ML estimates for materials that may not exist:

[ML-DFT-r2SCAN] PtAlSi (space group #62): largest phonon band gap = 34 cm^-1